Estimates for ideal, clean interfaces

compound	method	remark	work of separation [J/m²]
orthorhombic NiSi(001) on a fcc Ac(100) substrate	ML-predicted r²SCAN+rVV10	-	2.9
fcc Pd(110) on a rhombohedral KHoS2(10-14) substrate	ML-predicted r²SCAN+rVV10	this method failed a lab check: work of separation	1.9
tetragonal Nb3Si2(100) on a cubic MgPd(110) substrate	ML-predicted r²SCAN+rVV10	-	2.7
Fd-3m LaNi2(100) on F-43m ZnS(100)	ML-predicted r²SCAN+rVV10	this method failed a lab check: work of separation	2.5
cubic Ba3SnO(110) on a tetragonal Nb3B2(110) substrate	ML-predicted r²SCAN+rVV10	-	1.5
CsCl-type ThTe(110) on a hexagonal AgCoO2(0001) substrate	ML-predicted r²SCAN+rVV10	this method failed a lab check: work of separation	1.7
perovskite Ti3AlN(100) on a cubic Ca(111) substrate	ML-predicted r²SCAN+rVV10	-	1.6
rhombohedral BaTiF6(11-20) on a trirutile MgTa2O6(100) substrate	ML-predicted r²SCAN+rVV10	-	0.3